formula & symmetry & theory & incompressibility [GPa] \\
\hline
Sc2ReSi2 & P4/mbm & ML-r2SCAN & 148 \\